Crystal & Symmetry & Functional & Result \\
\hline
Pa2Pd2Sn & P4/mbm & ML-r²SCAN & unscreened plasma frequency 2.65 eV \\
Ba$_{2}$Zn$_{5}$Ga$_{3}$ & P$\bar{4}$m2, #115 & ML-r²SCAN & unscreened plasma frequency 4.42 eV \\
YAl$_{3}$Fe$_{2}$Cu$_{4}$Rh$_{4}$ & P$\bar{6}$m2, #187 & ML-r²SCAN & unscreened plasma frequency 3.15 eV \\
Ti$_{3}$CoCu & P2$_{1}$/m, #11 & ML-r²SCAN & unscreened plasma frequency 2.16 eV \\
Mg$_{10}$InCu$_{2}$N$_{6}$ & Pbcm, #57 & ML-r²SCAN & unscreened plasma frequency 2.69 eV \\
Ba$_{3}$Sn$_{3}$N$_{4}$ & C2, #5 & ML-r²SCAN & unscreened plasma frequency 1.09 eV \\
Sr$_{2}$IrZn$_{3}$S$_{4}$ & P$\bar{4}$m2, #115 & ML-r²SCAN & unscreened plasma frequency 3.02 eV \\
Zr6V6Ga19Ni24Pt7 & P6/mmm & ML-r²SCAN & unscreened plasma frequency 1.86 eV \\
Nd$_{5}$BeS$_{4}$ & I4/m, #87 & ML-r²SCAN, from the Fermi surface & average plasma frequency 2.75 eV \\
O2RhAl4Ge2 & I4/mmm & ML-r²SCAN & unscreened plasma frequency 3.77 eV \\
Hf$_{3}$Te$_{2}$As$_{2}$IrS & P3m1, #156 & ML-r²SCAN & unscreened plasma frequency 2.92 eV \\
Ti2Si3 & Cmce & ML-r²SCAN & unscreened plasma frequency 2.61 eV \\